chromium tetraphosphide (space group No. 15), single Cr ↔ P site swap, charge: 0 by ML-r2SCAN → antisite pair formation energy (nearby sites) 3.02 eV
BaZn(O₂)₂ (space group No. 122) by ML-r2SCAN → electronic part of the relative permittivity (ε_el) 3.32
stack with a mixed oxide of lead (75%) and thorium (25%) between amorphous SiO₂ and amorphous HfO₂ by ML-r2SCAN (remark: a learned potential made the glass; this method failed a lab check; the HfO2 is largely crystalline) → threshold voltage shift ΔV_th -0.741 V
La₂Mg₃CuSi₄ (space group No. 115) by ML-HSE06 → estimated E_gap 0.00 eV
orthorhombic Rb₂PtS₂(011)/trigonal Ta₂C(0001) interface, lattice match 3 by ML-r2SCAN+rVV10 (remark: this method failed a lab check) → work of separation W_sep 1.53 J m-2
Hf₃Fe₃Bi (space group No. 176) by ML-r2SCAN → estimated E_gap 0.00 eV
CaNbFeSb2H2O10 (space group C2/m) by ML-r2SCAN+U (remark: without LO-TO splitting) → highest Γ-point phonon frequency 3133 cm⁻¹
Mn₇Co₆OF₂₉ (space group No. 11) by ML-r2SCAN+U → effective mass of a hole (m*_h) 15.2 m_e
P63/mmc K3P(0001) on P63mc InN(11-20) by ML-r2SCAN+rVV10 with HSE06 band edges → VBM of K₃P relative to InN 0.93 eV
InP/In₀.₅₆₂₅Al₀.₃₇₅Ga₀.₀₆₂₅As₀.₆₂₅P₀.₃₇₅, (001) orientation, at the in-plane lattice constant of InP by ML-HSE06 with spin–orbit coupling (remark: this method failed a lab check) → CBM of In₀.₅₆₂₅Al₀.₃₇₅Ga₀.₀₆₂₅As₀.₆₂₅P₀.₃₇₅ relative to InP 0.21 eV
IrAl₃ (space group No. 194) by ML-r2SCAN, quasi-harmonic to first order → average linear CTE at 300 K (r2SCAN) 8.6 10⁻⁶/K
cadmium metaborate (space group No. 62), 300 K by ML-r2SCAN+U → isotopically pure lattice thermal conductivity 7.2 W/m·K